Task: estimate the ML-DFT (r2SCAN) result for the bismuth copper oxide BiCu₂O₆ (space group Pmn2₁).
Answer: largest local moment 0.46 Bohr magnetons

Q: What does ML-DFT (r2SCAN) give for Ni47RhGe16 (space group I4/mmm)?
A: The largest local moment is 0.42 Bohr magnetons.

Task: estimate the ML-r²SCAN+U result for AgCu15P16N32 (space group I-4).
Answer: largest local moment 0.53 Bohr magnetons

Q: What does ML-r²SCAN+U give for the zinc nickel platinum oxide Zn₃NiPt₄O₁₂ (space group C2/m)?
A: The largest local moment is 1.69 Bohr magnetons.

Q: What does ML-DFT (r2SCAN) give for the lithium zinc ruthenium oxide Li₂ZnRuO₄ (space group P1̄)?
A: The largest local moment is 1.07 Bohr magnetons.

Q: What does ML-DFT (r2SCAN) give for the Ta-Co-Al compound TaCoAl₂ (space group Fm3̄m)?
A: The largest local moment is 0.77 Bohr magnetons.

Task: estimate the ML-DFT (r2SCAN) result for Ta3CuAu2 (space group P21/m).
Answer: largest local moment 0.253 Bohr magnetons

Task: estimate the ML-DFT (r2SCAN) result for the calcium vanadium oxide CaV₂O₄ (space group P2₁/m).
Answer: largest local moment 1.39 Bohr magnetons